Machine-learning estimates for real and hypothetical materials

compound & space group & theory & hole effective mass [m_0] \\
\hline
RbCuBeTe2 & Cmme & ML-r2SCAN+rVV10 & 0.60 \\
NbLu3O7 & C2221 & ML-DFT (r2SCAN) & 1.90 \\
C2H8BrN5O & P-1 & ML-r2SCAN+rVV10 & 6.9 \\
SnHf2O6 & P-3m1 & ML-r2SCAN+rVV10 & 1.86 \\